Learned estimates of DFT results for real and hypothetical materials:

film of cubic CsBr(100) on cubic AlP(110) by ML-r2SCAN+rVV10 with HSE06 band edges -> ΔEc (CsBr relative to AlP) 1.33 eV
film of tetragonal AlInP2(100) [zincblende (110)] on orthorhombic SrBi2Ta2O9(110) by ML-r2SCAN+rVV10 with HSE06 band edges -> ΔEc (AlInP2 relative to SrBi2Ta2O9) 1.10 eV
film of tetragonal CuBSe2(101) on cubic SiGe(110) by ML-r2SCAN+rVV10 with HSE06 band edges -> ΔEc (CuBSe2 relative to SiGe) 0.86 eV
film of hexagonal BN(0001) on rhombohedral CsICl2(01-12) by ML-r2SCAN+rVV10 with HSE06 band edges -> ΔEc (BN relative to CsICl2) 2.51 eV
film of cubic KCl(100) on HfO2(001) (Pbca), fit 3 by ML-r2SCAN+rVV10 with HSE06 band edges -> ΔEc (KCl relative to HfO2) 0.58 eV
film of orthorhombic LiB3O5(100) on rhombohedral RbIO3(11-20), fit 2 by ML-r2SCAN+rVV10 with HSE06 band edges -> ΔEc (LiB3O5 relative to RbIO3) 3.28 eV
film of trigonal GeO2(10-11) on β-K2SO4(100) by ML-r2SCAN+rVV10 with HSE06 band edges -> ΔEc (GeO2 relative to K2SO4) -3.43 eV
film of cubic C(100) on trigonal La2O2S(0001) by ML-r2SCAN+rVV10 with HSE06 band edges -> ΔEc (C relative to La2O2S) 2.58 eV
film of orthorhombic BaSiN2(010) on rhombohedral SrCN2(01-12) by ML-r2SCAN+rVV10 with HSE06 band edges -> ΔEc (BaSiN2 relative to SrCN2) 1.47 eV
film of hexagonal CuScO2(11-20) on rhombohedral Al2O3(0001) by ML-r2SCAN+rVV10 with HSE06 band edges -> ΔEc (CuScO2 relative to Al2O3) -2.32 eV
film of zircon-type HfSiO4(100) on trigonal Te(10-10) by ML-r2SCAN+rVV10 with HSE06 band edges -> ΔEc (HfSiO4 relative to Te) 2.96 eV
film of monoclinic MnPS3(001) on tetragonal Ba3TiS5(001) by ML-r2SCAN+rVV10 with HSE06 band edges -> ΔEc (MnPS3 relative to Ba3TiS5) -1.14 eV
film of cubic KMgF3(100) on orthorhombic SiS2(110), fit 2 by ML-r2SCAN+rVV10 with HSE06 band edges -> ΔEc (KMgF3 relative to SiS2) 4.01 eV
film of cubic BAs(110) on tetragonal ZnGa2Te4(100) by ML-r2SCAN+rVV10 with HSE06 band edges -> ΔEc (BAs relative to ZnGa2Te4) 0.45 eV
film of tetragonal CaO2(001) on cubic SrTiO3(110), fit 4 by ML-r2SCAN+rVV10 with HSE06 band edges -> ΔEc (CaO2 relative to SrTiO3) 2.25 eV
P21/c Ba3As14(010) on P42/mnm TiO2(110) by ML-r2SCAN+rVV10 with HSE06 band edges -> ΔEc (Ba3As14 relative to TiO2) 0.65 eV
film of M-LiTa3O8(110) on orthorhombic LiB3O5(100) by ML-r2SCAN+rVV10 with HSE06 band edges -> ΔEc (LiTa3O8 relative to LiB3O5) -3.48 eV
film of cubic PbSe(100) on monoclinic SrSiO3(10-1) by ML-r2SCAN+rVV10 with HSE06 band edges -> ΔEc (PbSe relative to SrSiO3) -2.40 eV
Cmc21 K2Se3(100) on P2/c ZnWO4(111) by ML-r2SCAN+rVV10 with HSE06 band edges -> ΔEc (K2Se3 relative to ZnWO4) -0.26 eV
Ia-3 Lu2O3(100) on I4/mmm Bi2O2Se(112), fit 4 by ML-r2SCAN+rVV10 with HSE06 band edges -> ΔEc (Lu2O3 relative to Bi2O2Se) 3.11 eV
film of tetragonal Cu2ZnGeSe4(001) on hexagonal Al5C3N(0001) by ML-r2SCAN+rVV10 with HSE06 band edges -> ΔEc (Cu2ZnGeSe4 relative to Al5C3N) -1.30 eV
film of rhombohedral Ba2PCl(0001) on trigonal PtS2(0001) by ML-r2SCAN+rVV10 with HSE06 band edges -> ΔEc (Ba2PCl relative to PtS2) 1.36 eV
film of cubic CdS(110) on CrAlO3(100) (Pnma) by ML-r2SCAN+rVV10 with HSE06 band edges -> ΔEc (CdS relative to CrAlO3) -1.98 eV
film of cubic InP(111)B on palmierite-type Ba3V2O8(0001) by ML-r2SCAN+rVV10 with HSE06 band edges -> ΔEc (InP relative to Ba3V2O8) -0.81 eV
R32 Ga7Te10(01-12) on I-42d CuGaSe2(110) by ML-r2SCAN+rVV10 with HSE06 band edges -> ΔEc (Ga7Te10 relative to CuGaSe2) 0.24 eV
Fm-3m Na2O(111) on P-3m1 Ba3MgNb2O9(0001) by ML-r2SCAN+rVV10 with HSE06 band edges -> ΔEc (Na2O relative to Ba3MgNb2O9) -0.01 eV
P-3m1 CaCd2P2(0001) on Pm-3m PbTiO3(110) by ML-r2SCAN+rVV10 with HSE06 band edges -> ΔEc (CaCd2P2 relative to PbTiO3) 0.98 eV
film of monoclinic LuNbO4(010) on rhombohedral Ba2PCl(10-14) by ML-r2SCAN+rVV10 with HSE06 band edges -> ΔEc (LuNbO4 relative to Ba2PCl) -0.51 eV
film of half-Heusler DyNiSb(100) on tetragonal Sr4P2O(001) by ML-r2SCAN+rVV10 with HSE06 band edges (remark: 4f levels left out) -> ΔEc (DyNiSb relative to Sr4P2O) -0.20 eV
film of trigonal BeF2(10-11) on hexagonal MoS2(0001), fit 2 by ML-r2SCAN+rVV10 with HSE06 band edges -> ΔEc (BeF2 relative to MoS2) 3.08 eV
film of cubic Rb2S(111) on palmierite-type Ba3P2O8(0001) by ML-r2SCAN+rVV10 with HSE06 band edges -> ΔEc (Rb2S relative to Ba3P2O8) -2.26 eV
film of eulytite-type Bi4Ge3O12(100) on benitoite-type BaTiSi3O9(0001) by ML-r2SCAN+rVV10 with HSE06 band edges -> ΔEc (Bi4Ge3O12 relative to BaTiSi3O9) -0.15 eV